## Mg5Mo2SO13 (10-1) surface in C2/c, No. 15
ML-r²SCAN+U results
ionization potential (IP): 6.2 eV